Estimated by a model fitted to DFT

rhombohedral LaAlO3 (R-3c), Ge on Al's site next to Na on Al's site
functional: estimated HSE06
remark: shallow levels aren't counted
trap level E$_t$ − E$_v$ (+/-): 0.83 eV

wurtzite AlN (P6$_3$mc), complex of a substitutional Fe impurity at the Al site and a substitutional Si impurity at the Al site
functional: ML-HSE06
remark: shallow levels aren't counted
trap level E$_t$ − E$_v$ (+/0): 2.74 eV

4H-SiC, complex of a substitutional Ta impurity at the Si site and a C interstitial
functional: ML-predicted HSE06
remark: shallow levels aren't counted
trap level E$_t$ − E$_v$ (2+/+): 0.74 eV

corundum (Al$_2$O$_3$), complex of a substitutional Cl impurity at the O site and an O interstitial
functional: ML-predicted HSE06
remark: shallow levels aren't counted
trap level E$_t$ − E$_v$ (+/-): 3.68 eV

CuAu-I ordered InGaAs2 (P-4m2), Hf on In's site next to a vacancy of Ga, an ordered alloy
functional: ML-estimated HSE06
remark: shallow levels aren't counted
trap level E$_t$ − E$_v$ (-/2-): 0.34 eV

hexagonal La$_2$O$_3$ (P$\bar{3}$m1), complex of a substitutional Mo impurity at the La site and interstitial Ni
functional: ML-HSE06
remark: shallow levels aren't counted
trap level E$_t$ − E$_v$ (2+/+): 2.72 eV

c-BN, complex of a substitutional Ge impurity at the B site and interstitial Fe
functional: ML-HSE06
remark: shallow levels aren't counted
trap level E$_t$ − E$_v$ (2+/+): 2.96 eV

cubic Sc$_2$O$_3$, complex of a substitutional Te impurity at the O site and an O-site vacancy
functional: surrogate HSE06
remark: shallow levels aren't counted
trap level E$_t$ − E$_v$ (-/2-): 5.56 eV

β-Ga$_2$O$_3$, complex of a substitutional La impurity at the Ga site and a substitutional Sc impurity at the Ga site
functional: ML-HSE06
remark: shallow levels aren't counted
trap level E$_t$ − E$_v$ (+/0): 0.58 eV

Si2N2O (Cmc21), Zn on Si's site next to a vacancy of Si
functional: ML-predicted HSE06
remark: shallow levels aren't counted
trap level E$_t$ − E$_v$ (5-/6-): 5.22 eV

β-Si$_3$N$_4$, complex of a N-site vacancy and interstitial K
functional: surrogate HSE06
remark: shallow levels aren't counted
trap level E$_t$ − E$_v$ (2+/+): 1.91 eV

HfZrO4 (Pc), I on O's site next to La on Hf's site, an ordered alloy
functional: surrogate HSE06
remark: shallow levels aren't counted
trap level E$_t$ − E$_v$ (7+/6+): 0.13 eV

diamond cubic Si, complex of a substitutional Pt impurity and interstitial vanadium
functional: ML-HSE06
remark: shallow levels aren't counted
trap level E$_t$ − E$_v$ (+/0): 0.62 eV

CaF2 (Fm-3m), C on F's site next to a vacancy of F
functional: estimated HSE06
remark: shallow levels aren't counted
trap level E$_t$ − E$_v$ (+/0): 4.6 eV

rutile TiO$_2$, complex of a substitutional Ga impurity at the Ti site and a substitutional Na impurity at the Ti site
functional: surrogate HSE06
remark: shallow levels aren't counted
trap level E$_t$ − E$_v$ (-/2-): 0.52 eV

rutile GeO$_2$ (P4$_2$/mnm), complex of a substitutional P impurity at the O site and a substitutional Ti impurity at the Ge site
functional: estimated HSE06
remark: shallow levels aren't counted
trap level E$_t$ − E$_v$ (3+/+): 1.4 eV

bixbyite In2O3 (Ia-3), Cu on In's site next to Mo on In's site
functional: estimated HSE06
remark: shallow levels aren't counted
trap level E$_t$ − E$_v$ (3+/2+): 0.24 eV

baddeleyite-type HfO$_2$, complex of a substitutional F impurity at the O site and a substitutional Nb impurity at the Hf site
functional: estimated HSE06
remark: shallow levels aren't counted
trap level E$_t$ − E$_v$ (2+/+): 3.39 eV

rutile SnO$_2$, complex of a substitutional Ta impurity at the Sn site and interstitial vanadium
functional: ML-predicted HSE06
remark: shallow levels aren't counted
trap level E$_t$ − E$_v$ (+/0): 2.81 eV

zinc-blende GaAs (F-43m), Li on Ga's site next to a vacancy of Ga
functional: ML-predicted HSE06
remark: shallow levels aren't counted
trap level E$_t$ − E$_v$ (-/2-): 0.66 eV

alpha-quartz SiO2 (P3221), C on O's site next to Fe on Si's site
functional: ML-estimated HSE06
remark: shallow levels aren't counted
trap level E$_t$ − E$_v$ (2+/+): 1.12 eV

wurtzite ZnO (P63mc), Na on Zn's site next to interstitial N
functional: estimated HSE06
remark: shallow levels aren't counted
trap level E$_t$ − E$_v$ (+/0): 0.98 eV

2H-MoS$_2$, complex of a substitutional Sb impurity at the Mo site and a substitutional Zn impurity at the Mo site
functional: surrogate HSE06
remark: shallow levels aren't counted
trap level E$_t$ − E$_v$ (2-/3-): 1.11 eV

tungstenite (WS$_2$) (P6$_3$/mmc), complex of a substitutional Si impurity at the W site and interstitial Mn
functional: surrogate HSE06
remark: shallow levels aren't counted
trap level E$_t$ − E$_v$ (+/0): 0.07 eV

InGaZnO4 (P2/m), N on O's site next to Zr on In's site, an ordered alloy
functional: ML-estimated HSE06
remark: shallow levels aren't counted
trap level E$_t$ − E$_v$ (+/0): 1.43 eV

MgO (Fm-3m), N on O's site next to interstitial Mn
functional: surrogate HSE06
remark: shallow levels aren't counted
trap level E$_t$ − E$_v$ (3+/2+): 1.52 eV

wurtzite GaN (P6$_3$mc), complex of interstitial Be and interstitial Co
functional: ML-HSE06
remark: shallow levels aren't counted
trap level E$_t$ − E$_v$ (4+/3+): 0.65 eV

HfSiO$_4$ (I4$_1$/amd), complex of a substitutional P impurity at the Si site and a substitutional Sr impurity at the Hf site
functional: ML-HSE06
remark: shallow levels aren't counted
trap level E$_t$ − E$_v$ (2+/+): 0.07 eV

α-BeO, complex of a substitutional N impurity at the O site and interstitial Na
functional: ML-HSE06
remark: shallow levels aren't counted
trap level E$_t$ − E$_v$ (0/2-): 9.12 eV

zinc-blende ZnSe (F$\bar{4}$3m), complex of a substitutional C impurity at the Se site and a substitutional S impurity at the Se site
functional: surrogate HSE06
remark: shallow levels aren't counted
trap level E$_t$ − E$_v$ (2+/0): 0.12 eV

ZB InP, complex of interstitial N and interstitial vanadium
functional: surrogate HSE06
remark: shallow levels aren't counted
trap level E$_t$ − E$_v$ (2+/+): 0.83 eV